ML-SCAN gives C7H6CuN5 in P21 a formation energy of 0.11 eV/atom.

an ML model of the study of a defect (r2SCAN, against HSE06's band edges) predicts that a neodymium-site vacancy (V_{Nd}) in NdYSc2O6 in Pm (remark: further charges may be stable) has a defect's formation energy in mid-gap, under the growth that favours it of 0.09 eV.

ML-r2SCAN+rVV10 predicts that amorphous Se66Ga21In13 oxide (remark: a learned potential made the glass) has a formation energy of -1.38 eV/atom.

ML-r2SCAN+rVV10 gives Mn3MgBr8 in P1 a hole mass of 3.7 m_e.

ML-r2SCAN+rVV10 with HSE06 band edges gives Pnma Bi2S3(100) on P-3m1 BaMg2Bi2(0001) a valence offset (film less substrate) of -2.21 eV.

ML-HSE06 + SOC predicts that In0.6875Ga0.3125As0.8125Sb0.1875/In0.25Al0.75As0.4375Sb0.5625 on GaSb(001) (remark: this method failed a lab check) has a hole barrier from the first layer into the second of 0.12 eV.

ML-DFT-r2SCAN predicts that Mn5Nb2Ge in I4/mmm has an estimated band gap of 0.00 eV.

ML-DFT-r2SCAN gives ScZr12In3 in Cmm2 a shear modulus of 47.5 GPa.

ML-r2SCAN+rVV10 with HSE06 band edges predicts that nitrogen substituting for tellurium (N_{Te}) in Zn3Te2Se in Cc (remark: further charges may be stable) has a transition level above valence band (0/-1) of 0.04 eV.

ML-r2SCAN+rVV10 predicts that CaSrSbBr in C2 has a hole mass of 1.05 m_e.

an ML model of a learned potential gives amorphous As67Ge10S14Se9 a density of 4.23 g/cm³.

ML-DFT-r2SCAN predicts that crystalline Ti3HfN4/a-ZrO2 (remark: a learned potential made the glass) has a unrelaxed work of separation of 2.23 J/m².

ML-r2SCAN+rVV10 with HSE06 band edges predicts that the Pbam Ru5Si3 (010)/F-43m CdS (110) contact (remark: this method failed a lab check) has an electron barrier of 0.05 eV.

ML-r2SCAN+rVV10 gives amorphous Co37Ti34Al19Nb10 oxide (remark: a learned potential made the glass) a formation energy of -2.77 eV/atom.

ML-DFT-r2SCAN gives MoTa(001) in Cmcm a work function of 4.61 eV.

ML-DFT-r2SCAN predicts that Na6CaI8(110) in Fm-3m has a surface energy of 0.20 J/m2.

ML-r2SCAN+U predicts that Ca2MgRuO6 in C2/m has a formation energy of -2.39 eV/atom.

ML-DFT-r2SCAN gives Sc8Pd3Au21 in R-3 an estimated band gap of 0.00 eV.

ML-DFT-HSE06 gives Sr2ZrSn2O8 in C2/m an estimated band gap of 4.51 eV.

ML-r2SCAN+rVV10 with HSE06 band edges predicts that Cmcm NbB(001) on Pnna GeAsSe(001), fit 2 (remark: this method failed a lab check) has an electron barrier of 1.15 eV.

ML-r2SCAN+rVV10 with HSE06 band edges gives the P63/mmc Zr2InN (10-10)/C2/c SrAl4O7 (100) contact (remark: this method failed a lab check) an electron barrier of 1.05 eV.

ML-r2SCAN+rVV10 with HSE06 band edges predicts that Fm-3m BaTe(100) on C2/m In2Ge2O7(110), fit 2 has a valence offset (film less substrate) of 3.06 eV.

ML-r2SCAN+U predicts that MnPO3 in P-1 (remark: without LO-TO splitting) has a highest zone-center phonon frequency of 1144 cm-1.

ML-DFT-r2SCAN predicts that LiMgAl3H12(10-1) in P21/c (from the bulk band edges) has an ionization energy of 7.45 eV.